Estimates, from a fitted model

# ML-estimated lattice part of the thermal conductivity [W m⁻¹ K⁻¹]; ML-estimated energy of formation [eV/atom]; ML-estimated modulus of rigidity [GPa]; ML-estimated atomic volume [Å³]; ML-estimated thermal conductivity [W/(m K)]
Ca3SiS | 1.89 -1.22 26 26.5 1.7
Cu2IrTi (Fm-3m) | 6.0 -0.34 71 13.28 31
PrB2Ir5Ru6 | 4.18 -0.27 110 14.02 11
Co0.88SZn0.12 | 9.3 -0.55 45 15.40 3.3
Mg2YbP2 | 4.67 -1.14 45 21.3 4.1
HfGeRu2 | 8.1 -0.73 120 14.76 8
ScEuS2 | 6.0 -2.32 45 21.5 3.6
Al2Ag2Te3Se | 0.81 -0.50 17 28.0 0.73